Q: What does ML-r2SCAN, quasi-harmonic to first order give for Sc12Ag4SnGe3 [Pm]?
A: The average linear CTE at 300 K (r2SCAN) is 11.6 ppm/K.

Task: estimate the ML-r2SCAN result for monoclinic As3 Be2 P1 Sn2 [#5].
Answer: mean linear CTE at 300 K 6.1 ppm/K

Q: What does ML-r2SCAN give for orthorhombic Zn3Al intermetallic [#36]?
A: The mean linear CTE at 300 K is 22.4 ppm/K.

Task: estimate the ML-r2SCAN, quasi-harmonic to first order result for SrLaCdRuO6 [Pm].
Answer: average linear CTE at 300 K (r2SCAN) 8.4 ppm/K